{"formula": "As₃₈Sr₁₅S₄₀Te₇ glass", "xc": "ML-r²SCAN+rVV10", "remark": "a learned potential made the glass", "formation energy relative to the pure elements [eV atom⁻¹]": -0.46}
{"formula": "Hf₂₂Sb₁₈As₃₂Ti₂₈ glass", "xc": "ML-r²SCAN+rVV10", "remark": "a learned potential made the glass", "formation energy relative to the pure elements [eV atom⁻¹]": -0.65}
{"formula": "amorphous B85Sc10Si5 oxide", "xc": "ML-r²SCAN+rVV10", "remark": "a learned potential made the glass", "formation energy relative to the pure elements [eV atom⁻¹]": -2.70}
{"formula": "68.9Ta₂O₅-25.2La₂O₃-5.8HfO₂ glass (mol%)", "xc": "ML-r²SCAN+rVV10", "remark": "a learned potential made the glass", "formation energy relative to the pure elements [eV atom⁻¹]": -3.27}